Machine-learning estimates

* amorphous SiO2/HfO2 gate stack with 75% P–25% V oxide dipole layer: ML-r²SCAN (remark: a learned potential made the glass; this method failed a lab check; the HfO2 is largely crystalline) gate threshold voltage shift -0.457 V